A fitted model's guesses for possibly hypothetical materials (not simulated directly).

Crystal & Symmetry & Functional & Cohesion energy [eV/atom] \\
\hline
NbPd₁₂In₃ & P4/mmm & ML-DFT-r2SCAN & 4.42 \\
Y₂NiGa₂ & C2/m & ML-DFT-r2SCAN & 4.39 \\
Li₃TaAg₂F₁₀ & C2/m & ML-r2SCAN+rVV10 & 4.54 \\
Ag₂MgSiSe₂S₂ & C2 & ML-DFT-r2SCAN & 3.58 \\
Y₃SnTe₂ & Immm & ML-r2SCAN+rVV10 & 5.02 \\
Ca₆MgNiPt & Immm & ML-DFT-r2SCAN & 2.99 \\
Rh2FeS4 & Imma & ML-DFT-r2SCAN & 4.47 \\
BaAuIn₂Al & Pc & ML-DFT-r2SCAN & 3.32 \\
Mg₆Rh₅Sb & Cmmm & ML-DFT-r2SCAN & 3.84 \\
H₁₁C₄BrN₁₀O₅ & P1 & ML-r2SCAN+rVV10 & 4.04 \\
Cs₂CuCdInTe₄ & Cc & ML-DFT-r2SCAN & 2.77 \\
Sr₁₉TiBi₉N₇ & P2₁ & ML-DFT-r2SCAN & 3.61 \\
CaMgNiSn & F-43m & ML-r2SCAN+rVV10 & 3.39 \\
CuFe₆Ge & I4/mmm & ML-DFT-r2SCAN & 4.43 \\
Mg₃Cd₄Te₆I₂ & P2₁/m & ML-r2SCAN+rVV10 & 2.61 \\
Ca₂PdSn & R3m & ML-r2SCAN+rVV10 & 3.74 \\